Crystal  Space group  Theory  rms band velocity at the Fermi level [×10⁵ m/s]
BaSr6Cu6  Immm  ML-r2SCAN meta-GGA  3.8